Estimated by a model fitted to DFT

ML-predicted r2SCAN+rVV10 run on P63/mmc Re(0001) on F-43m Li2AgSb(110) (remark: this method failed a lab check: work of separation) finished: work of separation = 2.2 J/m²
ML-predicted r2SCAN+rVV10 run on P63/mmc Tm(10-11) on Fm-3m TaC(100) finished: work of separation = 3 J/m²
ML-predicted r2SCAN+rVV10 run on Sb (01-15) (R-3m)/TlCl (110) (Pm-3m) interface (remark: this method failed a lab check: work of separation) finished: work of separation = 0.3 J/m²
ML-predicted r2SCAN+rVV10 run on I-4 ZnGa2Te4(100) on R-3m CuFeO2(01-12) finished: work of separation = 0.4 J/m²
ML-predicted r2SCAN+rVV10 run on Fe3Al (110) (Fm-3m)/Al2O3 (100) (C2/m) interface (remark: this method failed a lab check: work of separation) finished: work of separation = 1 J/m²
ML-predicted r2SCAN+rVV10 run on BaTiO3 (11-20) (R3m)/CuGaSe2 (101) (I-42d) interface finished: work of separation = 0.7 J/m²
ML-predicted r2SCAN+rVV10 run on Pm-3n V3Si(110) on Fm-3m ScAs(100) finished: work of separation = 2.5 J/m²
ML-predicted r2SCAN+rVV10 run on BaMoO3 (111) (Pm-3m)/InF3 (11-20) (R-3c) interface (remark: this method failed a lab check: work of separation) finished: work of separation = 2.6 J/m²
ML-predicted r2SCAN+rVV10 run on PtTe2 (0001) (P-3m1)/La (0001) (P63/mmc) interface finished: work of separation = 2 J/m²
ML-predicted r2SCAN+rVV10 run on ZrPtGe (100) (Pnma)/RuGa2 (111) (Fddd) interface (remark: this method failed a lab check: work of separation) finished: work of separation = 3.5 J/m²
ML-predicted r2SCAN+rVV10 run on Fm-3m Cu(110) on Fm-3m YN(100) (remark: this method failed a lab check: work of separation) finished: work of separation = 1.8 J/m²
ML-predicted r2SCAN+rVV10 run on Ba2ZnSb2 (011) (Ibam)/MoS2 (0001) (R3m) interface finished: work of separation = 0.4 J/m²
ML-predicted r2SCAN+rVV10 run on BaSnO3 (110) (Pm-3m)/Li2S (110) (Fm-3m) interface finished: work of separation = 1.4 J/m²
ML-predicted r2SCAN+rVV10 run on Ru2Si (010) (Pnma)/HfZrO4 (001) (P-1) [baddeleyite (001)] interface (remark: this method failed a lab check: work of separation) finished: work of separation = 1.7 J/m²
ML-predicted r2SCAN+rVV10 run on ZrSe2 (0001) (P-3m1)/Rb2S3 (110) (Cmc21) interface finished: work of separation = 0.3 J/m²
ML-predicted r2SCAN+rVV10 run on TiAl-terminated Ti3AlN (111) (antiperovskite structure)–Pb (001) interface (remark: this method has passed no lab check, and failed one on pairs that react) finished: work of separation = 1.9 J/m²
ML-predicted r2SCAN+rVV10 run on Mo (110) (Im-3m)/Nb5N6 (0001) (P63/mcm) interface finished: work of separation = 2.3 J/m²
ML-predicted r2SCAN+rVV10 run on LuRh2 (111) (Fd-3m)/SrZn2P2 (0001) (P-3m1) interface (remark: this method failed a lab check: work of separation) finished: work of separation = 2.3 J/m²
ML-predicted r2SCAN+rVV10 run on Sr2NBr (0001) (R-3m)/RbSmS2 (11-20) (R-3m) interface finished: work of separation = 0.5 J/m²
ML-predicted r2SCAN+rVV10 run on MgF2 (100) (rutile structure)–Co (0001) interface (remark: this method failed a lab check: a work of adhesion's change between two substrates) finished: work of separation = 0.4 J/m²
ML-predicted r2SCAN+rVV10 run on ScSb (100) (Fm-3m)/Tm (0001) (P63/mmc) interface finished: work of separation = 2.1 J/m²
ML-predicted r2SCAN+rVV10 run on Cr (110) (Im-3m)/LaPd3 (100) (Pm-3m) interface finished: work of separation = 3.9 J/m²
ML-predicted r2SCAN+rVV10 run on LaS (100) (Fm-3m)/Bi4Si3O12 (110) (I-43d) interface (remark: this method failed a lab check: work of separation) finished: work of separation = 1.1 J/m²
ML-predicted r2SCAN+rVV10 run on Zr (10-10) (P63/mmc)/HfH2 (101) (I4/mmm) interface finished: work of separation = 2.9 J/m²